Estimated by a model fitted to DFT

Formula; Space group; System; Theory; Remark; Result
rhombohedral lithium tantalate; -; interstitial As (As_i) diffusion, q = -1; estimated r2SCAN; -; migration barrier 0.7 eV
zinc-blende Si0.5Ge0.5; -; Pd_Ge-Mn_Si associate, ordered arrangement of the alloy atoms; ML-predicted HSE06; -; pairing energy (> 0 is attractive) for neutral defects 0.89 eV
α-quartz silica; #154; Cu_i-V_Si associate; ML-predicted HSE06; -; pairing energy (> 0 is attractive) for V_Si^0 + Cu_i^+ → (V_Si-Cu_i)^+ 2.71 eV
tetragonal rutile tin dioxide; -; Zr_Sn-Ca_Sn associate; estimated HSE06; shallow levels aren't counted; (0/+) CTL above the VBM 0.39 eV
4H-SiC; P63mc; As on C's site next to Re on C's site; estimated HSE06; shallow levels aren't counted; (3+/4+) CTL above the VBM 0.62 eV
rhombohedral LaAlO3; R-3c; As on Al's site next to Si on La's site; surrogate HSE06; shallow levels aren't counted; (3-/-) CTL above the VBM 4.78 eV
diamond-cubic Ge; Fd-3m; Te on Ge's site next to interstitial F; ML-estimated HSE06; -; pairing energy (> 0 is attractive) for Te_Ge^2+ + F_i^- → (Te_Ge-F_i)^+ 0.79 eV
wurtzite GaN; P63mc; Zn on Ga's site next to interstitial Cr; ML-predicted HSE06; shallow levels aren't counted; (+/2+) CTL above the VBM 1.16 eV
zinc-blende boron arsenide; -; H_i-N_As associate; estimated HSE06; -; pairing energy (> 0 is attractive) for neutral defects 1.83 eV
theta-alumina; #12; Sc_Al-Cl_O associate; ML-HSE06; -; pairing energy (> 0 is attractive) for neutral defects 0.43 eV
monoclinic zirconia; -; V_Zr-C_O associate; ML-HSE06; shallow levels aren't counted; (-/0) CTL above the VBM 3.37 eV
anatase titanium dioxide; -; Ca–vacancy pair moving on the Ti sublattice, q = -6; ML-estimated HSE06; -; migration barrier 2.17 eV
monoclinic hafnium oxide; -; interstitial Bi (Bi_i) diffusion, q = +1; surrogate r2SCAN; -; migration barrier 2.17 eV
sinoite (disilicon dinitride oxide); -; Te_N-C_O associate; ML-estimated HSE06; shallow levels aren't counted; (+/2+) CTL above the VBM 0.74 eV
wurtzite ZnO; P63mc; Al on Zn's site next to S on O's site; ML-estimated HSE06; -; pairing energy (> 0 is attractive) for Al_Zn^+ + S_O^0 → (Al_Zn-S_O)^+ -0.33 eV
fluorite calcium fluoride; -; S_F-Na_Ca associate; ML-estimated HSE06; -; pairing energy (> 0 is attractive) for EF = Ev + Eg/2 0.31 eV
cubic Sc2O3; Ia-3; Mg on Sc's site next to Sr on Sc's site; ML-estimated HSE06; -; pairing energy (> 0 is attractive) for EF = Ev + Eg/2 -0.09 eV
hexagonal La2O3; P-3m1; As on O's site next to N on O's site; ML-predicted HSE06; -; pairing energy (> 0 is attractive) for As_O^3+ + N_O^3+ → (As_O-N_O)^6+ 1.74 eV
β-Ga2O3; C2/m; C on O's site next to Mo on Ga's site; ML-HSE06; -; pairing energy (> 0 is attractive) for C_O^0 + Mo_Ga^+ → (C_O-Mo_Ga)^+ 0.66 eV
2H-WS2; P63/mmc; As on S's site next to Ni on W's site; ML-HSE06; shallow levels aren't counted; (0/+) CTL above the VBM 0.01 eV
bromellite (beryllium oxide); -; Ca_Be-C_O associate; ML-estimated HSE06; shallow levels aren't counted; (0/+) CTL above the VBM 3.34 eV
zinc-blende ZnSe; F-43m; Si on Se's site next to interstitial Cl; estimated HSE06; -; pairing energy (> 0 is attractive) for n-type limit, EF = Ec -1.43 eV
2H-molybdenum disulfide; -; V_S-N_S associate; estimated HSE06; -; pairing energy (> 0 is attractive) for n-type limit, EF = Ec -0.1 eV
WC-type tantalum nitride; -; vanadium–vacancy pair moving on the N sublattice; ML-r2SCAN; -; migration barrier 4.77 eV